Estimated by a model fitted to DFT

ML-predicted r2SCAN+rVV10 gives yttrium sesquicarbide (110) [I-43d] on top of Pt5Se4(001) [P2_1/c] a W_sep of 2.33 J/m2. ML-predicted r2SCAN+rVV10 gives I4/mmm MoSi2(101) on I4/mmm TaNi2(110) a W_sep of 4.35 J/m2. ML-predicted r2SCAN+rVV10 gives indium(110) [I4/mmm] on top of RbSmO2(10-14) [R-3m] (remark: this method failed a lab check: work of separation) a W_sep of 0.57 J/m2. ML-predicted r2SCAN+rVV10 gives Pt2Ge3(201) [Pnma] on top of Zr5Te6(11-20) [P-3m1] a W_sep of 1.89 J/m2.